Approximate values from a learned model for known or invented materials (not simulated directly)

Q: What does ML-r2SCAN give for CaNi2In9 in P6/mmm?
A: The plasma energy is 4.53 eV.

Q: What does ML-r2SCAN give for Y3Mg5Zn19Sn in Cmc21?
A: The plasma energy is 3.48 eV.

Task: estimate the ML-r2SCAN result for a dilute Ag solute in Mo in Im-3m.
Answer: impurity solution energy relative to its pure element 1.98 eV

Task: estimate the ML-r2SCAN result for the Y2Sc6Zr (111) surface in Pm-3m.
Answer: surface energy σ 1.18 J m⁻²

Q: What does ML-r2SCAN give for Ac7MnFe16Si16 in Amm2?
A: The plasma energy is 1.29 eV.

Q: What does ML-HSE06 give for Hg3SrO4 in Cmmm?
A: The ion-clamped dielectric constant is 4.59.

Task: estimate the ML-r2SCAN with HSE06 band edges result for Ni3Si on top of InGaAs2(001) (remark: this method failed a lab check).
Answer: electron Schottky barrier 0.02 eV

Q: What does ML-HSE06+SOC give for the junction between In0.625Ga0.375As0.5P0.5 and GaAs1−xPx (x = 0.4375), strained to GaAs (001) (remark: this method failed a lab check)?
A: The valence band offset ΔE_v (positive if lower in GaAs0.5625P0.4375) is 0.07 eV.

Q: What does an ML model of the study of adsorption in HSE06 (starting from r2SCAN+rVV10's structures) give for the (0001) surface of Ac2SbAs in P63/mmc?
A: The E_ads of CO (HSE06) is -1.06 eV.

Task: estimate the ML-r2SCAN result for KSrP3O9 in P21.
Answer: predicted band gap 6.21 eV

Task: estimate the ML-PBEsol+SOC result for SrTaS3 in P63/mmc.
Answer: intrinsic resistivity at 300 K 115 μΩ-cm

Task: estimate the ML-r2SCAN result for Sc2Co3Si5 in P4/mnc.
Answer: shear modulus of elasticity 97 GPa

Q: What does ML-r2SCAN+rVV10 give for an Au(111) coating on Sr2TiO4(001) (K2NiF4 type) (remark: this method failed a lab check)?
A: The W_sep is 0.82 J m⁻².

Q: What does ML-r2SCAN+rVV10 give for a fcc Au(100)/cubic RuAl(100) stack, coincidence cell 3 (remark: this method failed a lab check)?
A: The W_sep is 4.06 J m⁻².

Task: estimate the ML-r2SCAN result for amorphous 63SiO2–15.4Al2O3–8B2O3–13.6ZrO2 (mol%) (remark: a learned potential made the glass).
Answer: static relative permittivity 5.59

Q: What does ML-r2SCAN give for La2Ni3 on top of 4H-SiC(000-1)?
A: The interface energy is 0.84 J m⁻².

Q: What does ML-r2SCAN give for Li6MgO4 in P42/nmc?
A: The lattice contribution to the thermal conductivity at 300 K (directional average, single isotope per element, r2SCAN + BTE) is 7.4 W/m-K.

Q: What does ML-r2SCAN with HSE06 band edges give for Mn on the Al site in YAM (Y4Al2O9) (in the growth that favours it most) (remark: further charges may be stable)?
A: The formation energy (E_F = E_g/2) is 0.71 eV.

Task: estimate the ML-r2SCAN result for the neutral O vacancy in PbSm2HfO7 in P4122 (O-rich).
Answer: energy of formation 2.30 eV

Task: estimate the ML-r2SCAN with HSE06's shift result for As36Nb64 metallic glass (remark: a learned potential made the glass; this method failed a lab check).
Answer: predicted Tauc gap 2.74 eV

Q: What does ML-r2SCAN and r2SCAN+rVV10 give for MgZnSe2 in Pmmm?
A: The static dielectric constant κ is 9.6.

Q: What does ML-r2SCAN give for YbFeCoSi3 in Pnma?
A: The bulk modulus is 134 GPa.

Q: What does ML-HSE06 give for LiNdHgF6 in P3 (remark: 4f levels left out)?
A: The predicted band gap is 5.39 eV.

Q: What does ML-r2SCAN with HSE06 band edges give for Si on Ga's site in BiGaIr2S6 in P21/m (remark: further charges may be stable)?
A: The (+/0) charge transition level above the VBM is 1.60 eV.

Task: estimate the ML-r2SCAN result for amorphous SiO2/HfO2 with an oxide layer of 50% Ag and 50% Nb (remark: a learned potential made the glass; this method failed a lab check; the HfO2 is largely crystalline).
Answer: change in threshold voltage -0.636 V

Q: What does ML-r2SCAN+rVV10 with HSE06 band edges give for P41212 TeO2(110) on P63mc ZnS(0001)A [4H polytype]?
A: The valence band offset ΔE_v (positive if lower in ZnS) is -0.22 eV.

Q: What does ML-r2SCAN give for the NdNb2Ga5Co18Pd (11-20) surface in R3m?
A: The work function Φ is 4.13 eV.

Task: estimate the ML-r2SCAN result for CoGa7Lu24N32 in Cm.
Answer: shear modulus of elasticity 106 GPa

Q: What does ML-r2SCAN give for a dilute Sr solute in La in P63/mmc?
A: The impurity solution energy relative to its pure element is 0.42 eV.

Q: What does ML-r2SCAN+rVV10 with HSE06 band edges give for a cubic LaSn3(110)/orthorhombic GeSe(100) stack (remark: this method failed a lab check)?
A: The electron Schottky barrier is 0.44 eV.

Q: What does ML-r2SCAN give for Ca4AuGaN in Cmcm?
A: The predicted band gap is 0.00 eV.

Q: What does ML-r2SCAN give for the Y4Bi12Se3S21 (10-1) surface in Pm?
A: The ionisation energy is 5.44 eV.